Estimates, from a fitted model

For each compound: ML-estimated band gap energy [eV]; ML-estimated electronic dielectric constant; ML-estimated atomic volume [Å³]; ML-estimated bulk modulus [GPa]
Li2Cu(MoO4)2 2.29, 4.1, 11.67, 68
MnCl 3.01, 4.5, 21.0, 25.6
SnSe0.6525Te0.2175S0.1I0.03 0.69, 20, 28.5, 35.9
Cd1.45In1.1Sn0.432Ge0.018O4 2.89, 4.2, 12.83, 159
Al1.92Sc0.08Se3 3.02, 5.3, 24.8, 40.5
Mn1.4Hg0.6TeSe 1.42, 9, 27.2, 40.7
Rb2Ge2O5 4.99, 2.5, 17.78, 40.1
BaV2SO8 1.94, 3.5, 13.32, 53
BaIn2Se6Sn 1.80, 6.6, 29.2, 30.9
Zn0.91Hg0.09Te 1.79, 7.6, 28.5, 48.8
Ag2CdSn0.15Ge0.85S4 [I-4, No. 82] 2.18, 5.9, 22.9, 57
Pb0.98Sn0.02S 0.39, 18, 26.1, 53
Dy2Be2SiO7 6.86, 3.3, 10.63, 178
Zn1.9Cd0.1SiH2O5 5.21, 2.6, 11.43, 75
Zr7S8N4 2.04, 8, 17.62, 94
B5.1Ca0.9O 2.46, 6.0, 9.20, 169
Cs0.38Rb0.62SnI3 1.46, 6.0, 43.6, 13.0
Ba1.7395Sr0.0725H2.618Br [P-3m1] 3.04, 4.1, 22.0, 28.7
KSmTe2 2.19, 6.1, 36.3, 28.6
AlAs0.99N0.01 2.12, 8, 22.5, 75
AgMo3As3O16 2.33, 4.2, 13.45, 59
SrDyCu0.96Ag0.04Te3 1.35, 8, 29.3, 40.6
Ba2ScYSe5 1.89, 6.1, 28.6, 47.9
YbNdS3 1.79, 7.3, 22.7, 82